Inset: Nb₂PdS₆; ML-estimated bandgap = 0.73 electronvolts.